Surrogate-model predictions

Formula & Method & Work of separation per unit area [J m-2] \\
\hline
film of trigonal GST (0001) on hexagonal cadmium selenide (0001)A & ML-estimated r2SCAN+rVV10 & 0.3 \\
film of monoclinic indium tantalate (010) on triclinic CaGe$_{2}$O$_{5}$ (010) & ML-estimated r2SCAN+rVV10 & 1.1 \\
film of cubic gallium antimonide (110) on cubic SiGe (110) & ML-estimated r2SCAN+rVV10 & 1.5 \\
film of monoclinic niobium diarsenide (20$\bar{1}$) on tetragonal TiAlN$_{2}$ (001) [rock salt (100)] & ML-estimated r2SCAN+rVV10 & 2.1 \\